Surrogate-model predictions

According to ML-predicted r²SCAN+rVV10, bcc Na(110) deposited on orthorhombic Zr₃AlN(001) has a work of separation per unit area of 1.09 J/m2.

According to ML-predicted r²SCAN+rVV10, α-MoB(001) deposited on cubic Si(100) (remark: this method failed a lab check: work of separation) has a work of separation per unit area of 2.73 J/m2.

At the ML-predicted r²SCAN+rVV10 level, cubic V₃Sn(100) deposited on hexagonal CaIn₂P₂(0001) (remark: this method failed a lab check: work of separation) shows a work of separation per unit area of 2.5 J/m2.

According to ML-predicted r²SCAN+rVV10, hexagonal MgB₂(101̄0) deposited on hexagonal Ta₂AlC(0001) has a work of separation per unit area of 5.54 J/m2.

According to ML-predicted r²SCAN+rVV10, P42/ncm AuBr(001) on Pa-3 MgSe2(100) has a work of separation per unit area of 0.2 J/m2.

According to ML-predicted r²SCAN+rVV10, cubic SrPd₂(100) deposited on cubic V₃Sn(100) has a work of separation per unit area of 2.86 J/m2.

At the ML-predicted r²SCAN+rVV10 level, fcc Pt(100) deposited on AlB2-type ThNi₂(0001) shows a work of separation per unit area of 5.05 J/m2.

According to ML-predicted r²SCAN+rVV10, monoclinic Ni₃Sn₄(001) deposited on cubic LaCd(100) has a work of separation per unit area of 2.48 J/m2.

According to ML-predicted r²SCAN+rVV10, tetragonal Hf₅Te₄(100) deposited on cubic TmAu(100) has a work of separation per unit area of 1.58 J/m2.

At the ML-predicted r²SCAN+rVV10 level, tetragonal MnIr(110) deposited on tetragonal FeNi(001) shows a work of separation per unit area of 4.66 J/m2.

According to ML-predicted r²SCAN+rVV10, the interface between V(110) and Si-terminated Ti₃SiC₂(0001) (312 MAX structure) (remark: this method has passed no lab check, and failed one on pairs that react) has an interface separation energy of 4.97 J/m2.

According to ML-predicted r²SCAN+rVV10, tetragonal NbAs(103) deposited on tetragonal Sn(101) has a work of separation per unit area of 1.19 J/m2.

At the ML-predicted r²SCAN+rVV10 level, tetragonal AlGaAs₂(100) [zincblende (110)] deposited on cubic Li₂Te(111) shows a work of separation per unit area of 0.45 J/m2.

At the ML-predicted r²SCAN+rVV10 level, tetragonal Bi₂O₂Se(103) deposited on tetragonal PbTiO₃(100) shows a work of separation per unit area of 1.19 J/m2.

According to ML-predicted r²SCAN+rVV10, Fm-3m PaAs(100) on Cmc21 BaZnF4(010) (remark: this method failed a lab check: work of separation) has a work of separation per unit area of 0.74 J/m2.

At the ML-predicted r²SCAN+rVV10 level, tetragonal CrO₂(101) deposited on cubic TaC(100) shows a work of separation per unit area of 2.2 J/m2.